Surrogate-model predictions for known or invented materials (not simulated directly)

calcium zirconate–potassium tantalate heterointerface on PbGeO₃(001)
functional: an ML model of a dielectric-dependent hybrid + SOC
remark: this method failed a lab check
band offset CBM(KTaO₃) − CBM(CaZrO₃): -2.24 eV